Estimates from a network trained on simulations for possibly hypothetical materials:

With ML-r²SCAN+rVV10, we obtain for CuAtAl4Te8 (Pbam, orthorhombic) (remark: without LO-TO splitting) a highest phonon wavenumber at q = 0 (without LO–TO splitting) of 351 1/cm. Calculations on Mg19SnGe2Se15S7 (P1) with ML-r2SCAN (remark: without LO-TO splitting) yield a highest phonon wavenumber at q = 0 (without LO–TO splitting) of 358 1/cm. Calculations on Tl2CaO4 (Cmcm, orthorhombic) with ML-r2SCAN (remark: without LO-TO splitting) yield a highest phonon wavenumber at q = 0 (without LO–TO splitting) of 550 1/cm. Calculations on Ti4NbSbO13 (P2/m) with ML-r²SCAN+U (remark: without LO-TO splitting) yield a highest phonon wavenumber at q = 0 (without LO–TO splitting) of 862 1/cm. With ML-r2SCAN, we obtain for Ba5Nb6V9C9N6 (C2/m, monoclinic) (remark: without LO-TO splitting) a highest phonon wavenumber at q = 0 (without LO–TO splitting) of 829 1/cm. With ML-r2SCAN, we obtain for CsAg(NO3)2 (C2/m, monoclinic) (remark: without LO-TO splitting) a highest phonon wavenumber at q = 0 (without LO–TO splitting) of 1458 1/cm. Calculations on CaSc2S4 (Pnma, orthorhombic) with ML-r2SCAN (remark: without LO-TO splitting) yield a highest phonon wavenumber at q = 0 (without LO–TO splitting) of 387 1/cm. With ML-r²SCAN+rVV10, we obtain for SrGa2Br6 (R3, rhombohedral) (remark: without LO-TO splitting) a highest phonon wavenumber at q = 0 (without LO–TO splitting) of 277 1/cm. Calculations on PbSn3(SO4)4F8 (P1) with ML-r²SCAN+rVV10 (remark: without LO-TO splitting) yield a highest phonon wavenumber at q = 0 (without LO–TO splitting) of 1227 1/cm. Calculations on Y6TcAg2O14 (P-1, triclinic) with ML-r2SCAN (remark: without LO-TO splitting) yield a highest phonon wavenumber at q = 0 (without LO–TO splitting) of 707 1/cm. With ML-r2SCAN, we obtain for BaNb4HgO12 (Cc, monoclinic) (remark: without LO-TO splitting) a highest phonon wavenumber at q = 0 (without LO–TO splitting) of 928 1/cm. With ML-r2SCAN, we obtain for Rb3TmV2O8 (P-3m1) (remark: without LO-TO splitting) a highest phonon wavenumber at q = 0 (without LO–TO splitting) of 961 1/cm. Calculations on SrVOF5 (Pbcm, orthorhombic) with ML-r2SCAN (remark: without LO-TO splitting) yield a highest phonon wavenumber at q = 0 (without LO–TO splitting) of 1090 1/cm. Calculations on PdMnWO6 (P42nm, tetragonal) with ML-r²SCAN+U (remark: without LO-TO splitting) yield a highest phonon wavenumber at q = 0 (without LO–TO splitting) of 799 1/cm. Calculations on V3F (Cmcm, orthorhombic) with ML-r2SCAN (remark: without LO-TO splitting) yield a highest phonon wavenumber at q = 0 (without LO–TO splitting) of 418 1/cm. With ML-r2SCAN, we obtain for KBi(SCN)4 (P21212, orthorhombic) (remark: without LO-TO splitting) a highest phonon wavenumber at q = 0 (without LO–TO splitting) of 2137 1/cm. With ML-r²SCAN+rVV10, we obtain for InAsSe3 (Cmc21, orthorhombic) (remark: without LO-TO splitting) a highest phonon wavenumber at q = 0 (without LO–TO splitting) of 241 1/cm. Calculations on CW2O8 (P1, triclinic) with ML-r²SCAN+rVV10 (remark: without LO-TO splitting) yield a highest phonon wavenumber at q = 0 (without LO–TO splitting) of 1457 1/cm. With ML-r²SCAN+rVV10, we obtain for MgCdSn2N4 (P2/c, monoclinic) (remark: without LO-TO splitting) a highest phonon wavenumber at q = 0 (without LO–TO splitting) of 642 1/cm. Calculations on Cr4SiS8 (F-43m) with ML-r2SCAN (remark: without LO-TO splitting) yield a highest phonon wavenumber at q = 0 (without LO–TO splitting) of 448 1/cm. With ML-r²SCANh, we obtain for Ti2NbSbIr2O12 (Pmn21, orthorhombic) (remark: without LO-TO splitting) a highest phonon wavenumber at q = 0 (without LO–TO splitting) of 835 1/cm. Calculations on Sr3CaMg8As8 (P63/mmc, hexagonal) with ML-r2SCAN (remark: without LO-TO splitting) yield a highest phonon wavenumber at q = 0 (without LO–TO splitting) of 330 1/cm. Calculations on HgCdSi2As4 (I-4) with ML-HSEsol (remark: without LO-TO splitting) yield a highest phonon wavenumber at q = 0 (without LO–TO splitting) of 400 1/cm. Calculations on SrFeSi2O6 (C2/c, monoclinic) with ML-r2SCAN (remark: without LO-TO splitting) yield a highest phonon wavenumber at q = 0 (without LO–TO splitting) of 1033 1/cm. With ML-r2SCAN, we obtain for SrAg2As2O7 (Cmcm, orthorhombic) (remark: without LO-TO splitting) a highest phonon wavenumber at q = 0 (without LO–TO splitting) of 889 1/cm. With ML-HSEsol, we obtain for Li3V2O2(PO4)2 (P-1, triclinic) (remark: without LO-TO splitting) a highest phonon wavenumber at q = 0 (without LO–TO splitting) of 1141 1/cm. Calculations on CdNiO2 (Fd-3m) with ML-r2SCAN (remark: without LO-TO splitting) yield a highest phonon wavenumber at q = 0 (without LO–TO splitting) of 486 1/cm. Calculations on La2MgTiO6 (Cc, monoclinic) with ML-HSE06 (remark: without LO-TO splitting) yield a highest phonon wavenumber at q = 0 (without LO–TO splitting) of 746 1/cm. With ML-r2SCAN, we obtain for SrAl2Hf2O8 (P21/m, monoclinic) (remark: without LO-TO splitting) a highest phonon wavenumber at q = 0 (without LO–TO splitting) of 896 1/cm. Calculations on TiCrAl6 (P4/mmm, tetragonal) with ML-r2SCAN (remark: without LO-TO splitting) yield a highest phonon wavenumber at q = 0 (without LO–TO splitting) of 382 1/cm. Calculations on KScS2 (R-3m) with ML-r2SCAN (remark: without LO-TO splitting) yield a highest phonon wavenumber at q = 0 (without LO–TO splitting) of 331 1/cm. With ML-r²SCAN+U, we obtain for MgCr2F8 (P21/c) (remark: without LO-TO splitting) a highest phonon wavenumber at q = 0 (without LO–TO splitting) of 690 1/cm.